# Estimates from a network trained on simulations (not first-principles results)

MnCr2IrO8 (space group Cmmm) by ML-r²SCAN+U → plasma frequency 1.54 eV
KSr10LiSb3Se3O3 (space group Cmcm) by ML-DFT-r2SCAN → plasma frequency 1.37 eV
Sc20Al3Ag2Pt5 (space group P-4m2) by ML-DFT-r2SCAN → plasma frequency 1.29 eV
Y2HfMoC3 (space group Cm) by ML-DFT-r2SCAN → plasma frequency 2.80 eV
Nd3AlB4 (space group Pmmm) by ML-DFT-r2SCAN → plasma frequency 3.41 eV
Ti5Ge2As2 (space group Cmce) by ML-DFT-r2SCAN → plasma frequency 1.73 eV
Pt6In2N (space group Fm-3m) by ML-DFT-r2SCAN → plasma frequency 3.34 eV
Y5Be10Ni3Ir2 (space group Pmma) by ML-DFT-r2SCAN → plasma frequency 2.86 eV
CuAlAsTe (space group P4/nmm) by ML-DFT-r2SCAN → plasma frequency 3.91 eV
Ca3Ni3Mg (space group Cmcm) by ML-DFT-r2SCAN → plasma frequency 3.19 eV
Pt3Cu (space group Pm-3m) by ML-DFT-r2SCAN → plasma frequency 6.72 eV
CeNdV4Cr3Si2 (space group Pmm2) by ML-DFT-r2SCAN → plasma frequency 1.91 eV
Ti2AgGa (space group P21/c) by ML-DFT-r2SCAN → plasma frequency 2.57 eV
BaPrMn2O5 (space group P4/mmm) by ML-r²SCAN+U → plasma frequency 2.35 eV
La8P3S5 (space group I4/m) by an ML model of the bands' velocities (r²SCAN, with PBEsol's spin-orbit correction) → plasma energy in r2SCAN 4.10 eV
CaMg2Cd2Sn2 (space group Immm) by ML-DFT-r2SCAN → plasma frequency 3.89 eV
Li5Au6Al (space group Cm) by ML-DFT-r2SCAN → plasma frequency 5.81 eV
CaHf2Al2Bi4Pd10Au3 (space group C2) by ML-r²SCAN+rVV10 → plasma frequency 3.13 eV
BaMn4F12 (space group P21/m) by ML-r²SCAN+U → plasma frequency 0.94 eV
La5Sn2Bi2 (space group Cmce) by ML-r²SCAN+rVV10 → plasma frequency 1.44 eV
YInSn2 (space group P4/mmm) by ML-DFT-r2SCAN → plasma frequency 6.82 eV
ordered Nb0.5Ta0.5Rh2 (space group Imma) by ML-DFT-r2SCAN → plasma frequency 4.43 eV
ordered Mg0.25Zn0.75 (space group P63/mmc) by ML-DFT-r2SCAN → plasma frequency 7.53 eV
Hf3Al5 (space group Cmcm) by ML-DFT-r2SCAN → plasma frequency 3.32 eV
Sr8Ta9Al3Tl4Au16 (space group P-4m2) by ML-DFT-r2SCAN → plasma frequency 2.31 eV
MgHf4Pd15 (space group P4/mmm) by ML-DFT-r2SCAN → plasma frequency 3.13 eV
ScIrCu (space group Cmcm) by ML-DFT-r2SCAN → plasma frequency 4.43 eV
SrCa2 (space group P6/mmm) by ML-DFT-r2SCAN → plasma frequency 3.24 eV
LaCu3In2 (space group C2/m) by ML-DFT-r2SCAN → plasma frequency 3.65 eV
La2AlIn8 (space group P4/mmm) by ML-DFT-r2SCAN → plasma frequency 4.92 eV
Zr12In3Zn (space group P4/mmm) by ML-DFT-r2SCAN → plasma frequency 3.16 eV
Gd6IrSe3O2 (space group P63/mmc) by ML-DFT-r2SCAN → plasma frequency 1.96 eV